ML-PBEsol+SOC predicts that As3PtSbTi4 (P63/mmc) has a bulk resistivity at room temperature of 73 uOhm cm. ML-r²SCAN gives C2SSbTi4 (P-6m2) a shear modulus of elasticity of 96 GPa. ML-r²SCAN+D4 predicts that Y6Pd3Pt28S2 (P2/c) has a bulk modulus K of 196 GPa. ML-r²SCAN with HSE06 band edges predicts that La2Ni3 on top of GaN(000-1) (remark: this method failed a lab check) has a Φ_Bn of 0.91 eV.